A fitted model's guesses for possibly hypothetical materials (not simulated directly):

ML-r2SCAN+rVV10 with HSE06 band edges run on Fm-3m ZrO2(111) on Pnma CaSc2O4(100) finished: valence band discontinuity ΔE_v (positive if higher in ZrO2) = -1.0 eV
ML-r2SCAN+rVV10 run on Ca4Te3S [P2/c] finished: formation energy per atom = -2.0 eV atom⁻¹
ML-r2SCAN run on Ta2Ir3B5 [C2/m], (001) surface finished: γ_surf = 1.8 J/m2
an ML model of a dielectric-dependent hybrid + spin-orbit coupling run on interface of PbSnO3 with BiSc0.25Lu0.75O3, (001) orientation, at the in-plane lattice constant of SrZr0.5Hf0.5O3 (remark: this method failed a lab check) finished: conduction band discontinuity ΔE_c (positive if higher in BiSc0.25Lu0.75O3) = 1.0 eV
ML-r2SCAN run on Y3ScIn4 [P4/mmm] finished: formation energy per atom = -0.6 eV atom⁻¹
ML-r2SCAN run on Y3Si2O8Br [Pnma], (110) surface, from the bulk band edges finished: ionisation energy = 7.5 eV
ML-r2SCAN run on Cu3AgS2 [Ibam] finished: m_h* = 0.8 m0
ML-r2SCAN with HSE06 band edges run on MgGa2GeN4 [I-42m], Li substituting for Mg, under the most favorable growth conditions for the defect (remark: further charges may be stable) finished: formation energy (E_F = E_g/2) = 1.5 eV
an ML model of the study of adsorption in HSE06 (starting from r2SCAN+rVV10's structures) run on Ti2Ni2Hg [Cmmm], (100) surface finished: oxygen adsorption energy calculated with the HSE06 hybrid functional = -2.4 eV
ML-r2SCAN run on PbGe9O20 [I-4], neutral O vacancy, O-rich finished: E_f = 1.6 eV
ML-r2SCAN run on a-Al0.73Si0.18B0.09O0.762N0.552 (remark: a learned potential made the glass) finished: static dielectric constant = 9
ML-HSE06 + spin-orbit coupling run on GaAs0.4375Sb0.5625/Al0.1875Ga0.8125As0.9375Sb0.0625 on InP(001) (remark: this method failed a lab check) finished: conduction band discontinuity ΔE_c (positive if higher in Al0.1875Ga0.8125As0.9375Sb0.0625) = -0.2 eV
ML-r2SCAN run on YCoGa [Pnma], (100) surface finished: work function = 2.6 eV
ML-r2SCAN run on Pd15Ni [Pm-3m] finished: predicted band gap = 0.0 eV
ML-r2SCAN with HSE06 band edges run on HfIr3 on Ge(001) (remark: this method failed a lab check) finished: electron Schottky barrier = 0.5 eV
ML-r2SCAN run on crystalline AgIr/amorphous HfO2, with 7 interfacial O atoms per nm² (remark: a learned potential made the glass) finished: unrelaxed work of separation = 2.3 J/m2
ML-HSE06 run on Sn2SiO6 [P6_322] finished: optical dielectric constant = 3.8
ML-r2SCAN run on GaNiZn [Cmcm] finished: resistivity ρ at 300 K = 9 μΩ-cm
ML-r2SCAN+U+rVV10 run on MnHfBr6 [P-31c] finished: m_h* = 7 m0
ML-r2SCAN run on CaYIr2Ga [Imm2] finished: elastic shear modulus = 45 GPa
ML-HSE06 run on MnFeSbO6 [P4_2nm] finished: predicted band gap = 2.6 eV
ML-r2SCAN run on Ca8PtGe15O40 [Pm] finished: predicted band gap = 2.1 eV
ML-HSE06 run on Mg3ZnSi3P6O [P-1] finished: predicted band gap = 2.1 eV
ML-r2SCAN run on SmLiO2 (01-12) [R-3m] (remark: 4f levels left out) finished: ionisation energy = 4.7 eV
ML-r2SCAN with HSE06's shift run on amorphous 81.8Ta2O5–18.2GeO2 (mol%) (remark: a learned potential made the glass; this method failed a lab check) finished: predicted optical band gap E_g from the Tauc plot = 4.7 eV
ML-r2SCAN+rVV10 run on amorphous Al59Ta41 oxide (remark: a learned potential made the glass) finished: tensile modulus = 120 GPa
ML-RPBE run on Ba26YO26N (111) [Fm-3m] finished: ΔE_N (RPBE) = 1.1 eV
ML-r2SCAN+rVV10 run on Tl2Bi2PaS6 [C2/m] finished: m_h* = 26 m0
ML-r2SCAN run on GdTi2TaV8O28 [P-1] finished: predicted band gap = 2.5 eV
ML-r2SCAN with HSE06 band edges run on NaTbSe2 [I4_1/amd], Na vacancy, under the most favorable growth conditions for the defect (remark: further charges may be stable) finished: formation energy (E_F = E_g/2) = 0.2 eV
ML-r2SCAN+rVV10 run on MoSe2 monolayer/Mg(10-10) interface finished: unrelaxed work of separation W_sep = 0.5 J/m2
ML-r2SCAN run on AcSi3N5 [P2_12_12_1] finished: incompressibility = 169 GPa